CsKSe (Pnma) by ML-r²SCAN+rVV10 and r²SCAN → integrated intensity of the strongest infrared absorption band 73 km/mol
K3CsMnCl6 (R-3c) by ML-r²SCAN+U+rVV10 and HSE06 → integrated intensity of the strongest infrared absorption band 372 km/mol
Sm2MgMnO6 (P21/c) by ML-r²SCAN+U and HSE06 → integrated intensity of the strongest infrared absorption band 1084 km/mol
KYSiS4 (P21) by ML-r²SCAN+rVV10 and r²SCAN → integrated intensity of the strongest infrared absorption band 457 km/mol
BaLa2B4O10 (P21/c) by ML-DFT-r2SCAN → integrated intensity of the strongest infrared absorption band 2127 km/mol
Sc2RuPdSb2 (I-42d) by ML-DFT-r2SCAN → integrated intensity of the strongest infrared absorption band 824 km/mol
MgAlGaTe4 (I-4) by ML-r²SCAN+rVV10 and r²SCAN → integrated intensity of the strongest infrared absorption band 546 km/mol
MgZn3O4 (I4/mmm) by ML-DFT-r2SCAN → integrated intensity of the strongest infrared absorption band 2023 km/mol